Properties predicted by machine learning for possibly hypothetical materials (not calculations)

1. ThPdGa [P-62m]: ML-r2SCAN electron-phonon resistivity at 300 K 45.5 uOhm cm
2. orthorhombic Ba6CrCu5 [Immm, orthorhombic]: ML-r2SCAN estimated bandgap 0.00 eV
3. monoclinic NdScO2(O2) [Cm, monoclinic]: ML-r2SCAN modulus of rigidity (G) 61 GPa
4. In0.625Ga0.375Sb/ZnTe on GaSb(001): ML-HSE06+SOC (remark: this method failed a lab check) band offset VBM(In0.625Ga0.375Sb) − VBM(ZnTe) 0.91 eV
5. amorphous (Y2O3)0.312(SiO2)0.468(Sc2O3)0.106(SrO)0.113: ML-HSE06 (remark: a learned potential made the glass) estimated electronic gap counting tail states 5.48 eV
6. trigonal Cs2ReF6 [P-3m1, trigonal]: ML-r2SCAN conduction-band effective mass 38 m₀
7. orthorhombic LaY2S4 (130) surface [Cmcm, orthorhombic]: ML-r2SCAN work function 2.51 eV
8. Ba3WN4 [C2/c], (110) surface, from the bulk band edges: ML-HSE06 ionization energy 3.21 eV
9. Sb [Fd-3m], dilute Zr solute: ML-r2SCAN heat of solution with respect to the pure elemental solute 0.49 eV
10. orthorhombic Sc2ZrZn5 (100) surface [Amm2, orthorhombic]: ML-r2SCAN work function 3.87 eV
11. monoclinic WTe2 [P2_1/m, monoclinic], interchange of one W atom and one Te atom, charge: 0: ML-r2SCAN+rVV10 formation energy of a close antisite pair 5.20 eV
12. orthorhombic P [Cmce, orthorhombic], dilute Sb impurity: ML-r2SCAN+rVV10 heat of solution with respect to the pure elemental solute 0.89 eV
13. crystalline MoPd/a-Al2O3 interface, with 4.5 O/nm² at the interface: ML-r2SCAN (remark: a learned potential made the glass; this method failed a lab check) Φ_m,eff 5.22 eV
14. rhombohedral LiSmSe2 [R-3m, rhombohedral]: ML-r2SCAN hole effective mass 0.80 m₀
15. orthorhombic Sr2Nb2InCu3O8 [Pmc2_1, orthorhombic]: ML-r2SCAN electronic part of the relative permittivity at the r²SCAN level 7.22
16. a-Ta2O5-TeO2-Bi2O3-TiO2 (molar ratio 29.7:36.2:15.2:18.8): ML-r2SCAN+rVV10 (remark: a learned potential made the glass) formation energy -2.33 eV/atom
17. tetragonal LiZnCu4Ni8Au8 [P4mm, tetragonal]: ML-r2SCAN+rVV10 bulk modulus K 167 GPa
18. amorphous Sb11P56S33: ML-r2SCAN+rVV10 (remark: a learned potential made the glass) gravimetric density 2.93 g/cm^3
19. CsBa4Sr3As3Te3 [R3]: ML-HSE06 estimated bandgap 1.99 eV
20. Rh (001)/W2B (101) interface: ML-r2SCAN+rVV10 (remark: this method failed a lab check) W_sep 5.77 J/m^2
21. amorphous (SiO2)0.72(Ta2O5)0.143(BaO)0.137: ML-r2SCAN+rVV10 (remark: a learned potential made the glass) elastic modulus (E) 62 GPa
22. rhombohedral Ba7CaIr2O12 [R32, rhombohedral]: ML-r2SCAN bulk modulus K 96 GPa
23. Hf3Fe/a-SiO2 interface: ML-r2SCAN (remark: a learned potential made the glass; this method failed a lab check) Φ_m,eff 3.68 eV
24. tetragonal Be6In3Ag3Se4S8 [P-4, tetragonal]: ML-r2SCAN isotropic average of the lattice thermal conductivity tensor at 300 K without isotopic disorder (phonon Boltzmann equation, r2SCAN meta-GGA) 2.52 W/(m·K)